crystal	method	remark	Young's modulus (Y) [GPa]
amorphous HfO₂-SrO-ZrO₂-SiO₂ (molar ratio 66:25:5:4)	ML-r2SCAN+rVV10	a learned potential made the glass	110
amorphous Ta55Si23Mo22 oxide	ML-r2SCAN+rVV10	a learned potential made the glass	71
amorphous Te₈₁Se₁₃As₆	ML-r2SCAN+rVV10	a learned potential made the glass	18.4
amorphous Ge₄₆Te₂₆Se₂₀As₈	ML-r2SCAN+rVV10	a learned potential made the glass	30.2
amorphous Sn25As49Te26	ML-r2SCAN+rVV10	a learned potential made the glass	30.2
amorphous Co₅₃Fe₁₉Ta₁₅Cu₁₃	ML-r²SCAN	a learned potential made the glass; the modulus is about 15% above a fully relaxed glass's	154
amorphous Co₅₃Zr₂₅Fe₁₆B₆	ML-r²SCAN	a learned potential made the glass; the modulus is about 15% above a fully relaxed glass's	125
amorphous B₄₄Fe₃₃Co₁₉Ta₄	ML-r²SCAN	a learned potential made the glass; the modulus is about 15% above a fully relaxed glass's	231
amorphous Ta₆₃N₁₉Si₁₈	ML-r²SCAN	a learned potential made the glass; the modulus is about 15% above a fully relaxed glass's	214
amorphous Si44Hf35Zn21 oxide	ML-r2SCAN+rVV10	a learned potential made the glass	93
amorphous Ag₃₅Se₃₀Ba₂₀Sb₁₅	ML-r2SCAN+rVV10	a learned potential made the glass	35.2
amorphous Al51Si30Hf19 oxide	ML-r2SCAN+rVV10	a learned potential made the glass	117
amorphous Ta₂O₅-Y₂O₃-TeO₂ (molar ratio 40.3:27.7:31.9)	ML-r2SCAN+rVV10	a learned potential made the glass	85
amorphous Al₀.₅₉Sr₀.₄₁O₁.₁₅N₀.₁	ML-r2SCAN+rVV10	a learned potential made the glass	88
amorphous Si53Ca31Fe16 oxide	ML-r2SCAN+rVV10	a learned potential made the glass	69
amorphous Te₅₀Nb₃₃S₁₇	ML-r2SCAN+rVV10	a learned potential made the glass	35.0